Machine-learning estimates, not calculations

Compound & Space group & System & Functional & Remark & Result \\
\hline
alpha-Al2O3 & R-3c & Cu_i–Fe_i & ML-predicted HSE06 hybrid DFT & - & binding energy (positive if they attract) (Cu_i(+2) + Fe_i(+3) → Cu_i–Fe_i(+5)) -1.53 eV \\
zinc blende CdTe & F-43m & interstitial Pt diffusion, 1+ charge state & surrogate r2SCAN meta-GGA & - & migration barrier 0.49 eV \\
monoclinic HfO2 & - & Na_Hf–Sc_Hf & ML-estimated HSE06 hybrid DFT & - & binding energy (positive if they attract) (Na_Hf(-1) + Sc_Hf(-1) → Na_Hf–Sc_Hf(-2)) 0.21 eV \\
3C-SiC & - & Cl_Si–Co_i & surrogate HSE06 hybrid DFT & - & binding energy (positive if they attract) (Fermi level at the conduction band's bottom) 1.89 eV \\
alpha-quartz SiO2 & P3221 & vacancy of Si next to interstitial vanadium (V, which isn't a vacancy) & ML-predicted HSE06 hybrid DFT & - & binding energy (positive if they attract) (v_Si(-1) + vanadium_i(+1) → v_Si–vanadium_i(0)) 6.22 eV \\
monoclinic ZrO2 & P21/c & As on O's site next to F on O's site & ML-HSE06 hybrid DFT & shallow levels aren't counted & transition level above valence band (+3/+2) 2.03 eV \\
zinc-blende InP & F-43m & O on P's site next to W on In's site & ML-HSE06 hybrid DFT & - & binding energy (positive if they attract) (between neutral defects) 1.05 eV \\
HfZrO4 & Pc & Cu on Zr's site next to Si on Hf's site, an ordered alloy & surrogate HSE06 hybrid DFT & shallow levels aren't counted & transition level above valence band (+1/0) 0.78 eV \\
h-BN & P63/mmc & Li on B's site next to N on B's site & estimated HSE06 hybrid DFT & shallow levels aren't counted & transition level above valence band (-1/-2) 4.17 eV \\
β-Ga2O3 & C2/m & F_O–Re_Ga & ML-estimated HSE06 hybrid DFT & - & binding energy (positive if they attract) (F_O(+1) + Re_Ga(+3) → F_O–Re_Ga(+4)) -1.36 eV \\
cubic GaP & - & Be_Ga–C_P & estimated HSE06 hybrid DFT & shallow levels aren't counted & transition level above valence band (-1/-2) 0.18 eV \\
rutile SnO2 & P4_2/mnm & Ca_Sn–Mg_Sn & estimated HSE06 hybrid DFT & shallow levels aren't counted & transition level above valence band (-1/-2) 1.65 eV \\
CaF2 & Fm-3m & Sb migration by the interstitial mechanism, fluorite-type, charge +1 & ML-predicted r2SCAN meta-GGA & - & migration barrier 1.17 eV \\
β-Si3N4 & P6_3/m & Na_Si–V_N & ML-HSE06 hybrid DFT & - & binding energy (positive if they attract) (between neutral defects) 5.66 eV \\
diamond-cubic C & Fd-3m & interstitial O diffusion, neutral charge state & ML-estimated HSE06 hybrid DFT & - & migration barrier 4.23 eV \\
rutile TiO2 & P4_2/mnm & interstitial Ta diffusion, 5+ charge state & surrogate r2SCAN meta-GGA & - & migration barrier 1.36 eV \\
α-GaN & - & Sn_Ga–C_i & surrogate HSE06 hybrid DFT & shallow levels aren't counted & transition level above valence band (+3/+2) 0.64 eV \\
α-quartz GeO2 & P3_121 & C_Ge–Si_Ge & surrogate HSE06 hybrid DFT & shallow levels aren't counted & transition level above valence band (+1/0) 0.93 eV \\
diamond-cubic Ge & Fd-3m & interstitial Mn diffusion, 2+ charge state & surrogate r2SCAN meta-GGA & - & migration barrier 0.51 eV \\
wurtzite ZnO & P63mc & P on O's site next to interstitial Zn & estimated HSE06 hybrid DFT & - & binding energy (positive if they attract) (Fermi level at the valence band's top) -0.79 eV \\
La2O3 & P-3m1 & Se migration by the interstitial mechanism, hexagonal, charge +4 & surrogate r2SCAN meta-GGA & - & migration barrier 2.1 eV \\
cubic BAs & - & N_As–Ti_B & ML-estimated HSE06 hybrid DFT & shallow levels aren't counted & transition level above valence band (0/-1) 1.33 eV \\
CuAu-type In0.5Ga0.5As & - & complex formed by a Zn-on-Ga substitution and the vanadium interstitial, ordered alloy structure & ML-predicted HSE06 hybrid DFT & - & binding energy (positive if they attract) (Zn_Ga(-1) + vanadium_i(+1) → Zn_Ga–vanadium_i(0)) 0.57 eV \\
α-SnO & P4/nmm & Sb on Sn's site next to interstitial Cu & ML-estimated HSE06 hybrid DFT & - & binding energy (positive if they attract) (Fermi level at the valence band's top) -0.21 eV \\